Estimated by a model fitted to DFT

Task: estimate the ML-predicted HSE06 result for a defect pair of P at the C position and interstitial vanadium in 4H-SiC (P63mc).
Answer: pairing energy (energy released on pairing) for p-type limit, EF = Ev -1.14 eV

Task: estimate the ML-estimated HSE06 result for the (Mo_Si–Ni_i) defect complex in zircon-type ZrSiO4.
Answer: pairing energy (energy released on pairing) for Mo_Si′ + Ni_i^{×} ⇌ (Mo_Si–Ni_i)′ 0.94 eV

Q: What does surrogate HSE06 give for the (Sn_Ga–Sr_Ga) defect complex in beta-Ga2O3?
A: The pairing energy (energy released on pairing) for neutral defects is 3.67 eV.

Task: estimate the ML-predicted HSE06 result for the (Ga_Y–C_i) defect complex in cubic Y2O3.
Answer: pairing energy (energy released on pairing) for Ga_Y^{×} + C_i′′ ⇌ (Ga_Y–C_i)′′ 1.05 eV

Task: estimate the ML-HSE06 result for the (C_N–P_B) defect complex in hexagonal BN.
Answer: pairing energy (energy released on pairing) for neutral defects 3.04 eV

Q: What does estimated HSE06 give for the (B_Ca–V_Ca) defect complex in fluorite CaF2?
A: The pairing energy (energy released on pairing) for B_Ca′ + V_Ca′′ ⇌ (B_Ca–V_Ca)′′′ is -0.28 eV.

Task: estimate the ML-predicted HSE06 result for the (As_O–O_i) defect complex in alpha-Al2O3 (R-3c).
Answer: pairing energy (energy released on pairing) for neutral defects 1.52 eV

Task: estimate the ML-estimated HSE06 result for the (In_Sc–S_O) defect complex in cubic Sc2O3 (Ia-3).
Answer: pairing energy (energy released on pairing) for In_Sc^{×} + S_O^{×} ⇌ (In_Sc–S_O)^{×} 0.44 eV

Task: estimate the ML-estimated HSE06 result for Zn on Si's site next to interstitial Fe in diamond cubic Si (Fd-3m).
Answer: pairing energy (energy released on pairing) for Zn_Si′ + Fe_i^{•} ⇌ (Zn_Si–Fe_i)^{×} 1.3 eV

Q: What does surrogate HSE06 give for the (La_Hf–V_Zr) defect complex in ZrHfO4 (Pc) (alloy with ordered site occupancy)?
A: The pairing energy (energy released on pairing) for EF = Ev + Eg/2 is -0.12 eV.

Task: estimate the estimated HSE06 result for the (Sn_Hf–N_i) defect complex in baddeleyite-type HfO2.
Answer: pairing energy (energy released on pairing) for Sn_Hf^{×} + N_i^{•••} ⇌ (Sn_Hf–N_i)^{•••} 0.56 eV

Q: What does ML-HSE06 give for the (Be_i–H_i) defect complex in low quartz (SiO2)?
A: The pairing energy (energy released on pairing) for neutral defects is 1.63 eV.

Q: What does ML-estimated HSE06 give for the (Ge_Zn–Li_Zn) defect complex in zinc blende ZnTe?
A: The pairing energy (energy released on pairing) for p-type limit, EF = Ev is 0.66 eV.

Q: What does surrogate HSE06 give for the (Si_Zr–Te_O) defect complex in monoclinic ZrO2?
A: The pairing energy (energy released on pairing) for Si_Zr′′ + Te_O^{×} ⇌ (Si_Zr–Te_O)′′ is 1.43 eV.

Q: What does ML-estimated HSE06 give for the (Sn_Ge–Zn_Si) defect complex in zinc blende SiGe (F-43m) (alloy with ordered site occupancy)?
A: The pairing energy (energy released on pairing) for Sn_Ge^{×} + Zn_Si^{×} ⇌ (Sn_Ge–Zn_Si)^{×} is 0.21 eV.

Task: estimate the ML-estimated HSE06 result for the (In_Cd–Li_Cd) defect complex in cubic CdTe.
Answer: pairing energy (energy released on pairing) for In_Cd^{•} + Li_Cd′ ⇌ (In_Cd–Li_Cd)^{×} 0.32 eV

Q: What does ML-estimated HSE06 give for the (Hf_Al–Sn_Al) defect complex in wurtzite AlN?
A: The pairing energy (energy released on pairing) for Hf_Al^{•} + Sn_Al^{•} ⇌ (Hf_Al–Sn_Al)^{••} is -0.56 eV.

Q: What does ML-HSE06 give for the (P_Si–Sn_Hf) defect complex in zircon-type HfSiO4?
A: The pairing energy (energy released on pairing) for P_Si^{•} + Sn_Hf^{×} ⇌ (P_Si–Sn_Hf)^{•} is 0.05 eV.

Q: What does estimated HSE06 give for W on Ga's site next to a vacancy of Ga in zinc-blende GaAs (F-43m)?
A: The pairing energy (energy released on pairing) for W_Ga^{•} + V_Ga′ ⇌ (W_Ga–V_Ga)^{×} is 1.74 eV.

Q: What does ML-predicted HSE06 give for the (Be_W–W_i) defect complex in 2H-WSe2?
A: The pairing energy (energy released on pairing) for n-type limit, EF = Ec is 2.8 eV.

Q: What does estimated HSE06 give for the (Li_Zn–F_i) defect complex in zinc blende ZnSe (F-43m)?
A: The pairing energy (energy released on pairing) for neutral defects is 1.04 eV.

Q: What does ML-estimated HSE06 give for the (I_O–Fe_i) defect complex in ZnGaInO4 (P2/m) (alloy with ordered site occupancy)?
A: The pairing energy (energy released on pairing) for I_O^{•} + Fe_i^{×} ⇌ (I_O–Fe_i)^{•} is 0.2 eV.

Task: estimate the surrogate HSE06 result for the (B_Si–Na_Si) defect complex in sinoite (Si2N2O).
Answer: pairing energy (energy released on pairing) for B_Si′ + Na_Si^{×} ⇌ (B_Si–Na_Si)′ 1.32 eV

Task: estimate the ML-predicted HSE06 result for Ge on Si's site next to Li on Si's site in β-Si3N4 (P63/m).
Answer: pairing energy (energy released on pairing) for Ge_Si^{×} + Li_Si′′ ⇌ (Ge_Si–Li_Si)′′ 0.05 eV